## Sn(101)/ML BiOBr junction
ML-r2SCAN+rVV10 results
work of adhesion W_adh for rigid separation: 0.3 J m⁻²

## RhTe2/ML MoSi2N4 junction
ML-r2SCAN+rVV10 results
work of adhesion W_adh for rigid separation: 0.3 J m⁻²

## monolayer PdS2 on Os(10-10)
ML-r2SCAN+rVV10 results
work of adhesion W_adh for rigid separation: 4.2 J m⁻²

## monolayer InSe on ZrTe2
ML-r2SCAN+rVV10 results
work of adhesion W_adh for rigid separation: 0.3 J m⁻²

## Mg(10-10)/ML Bi2Te3 junction
ML-r2SCAN+rVV10 results
work of adhesion W_adh for rigid separation: 0.8 J m⁻²

## Ti2CCl2/ML GaSe junction
ML-r2SCAN+rVV10 results
work of adhesion W_adh for rigid separation: 0.2 J m⁻²

## Rh(111)/ML MoTe2 junction
ML-r2SCAN+rVV10 results
work of adhesion W_adh for rigid separation: 1.7 J m⁻²

## TaN(100)/ML phosphorene junction
ML-r2SCAN+rVV10 results
work of adhesion W_adh for rigid separation: 3.0 J m⁻²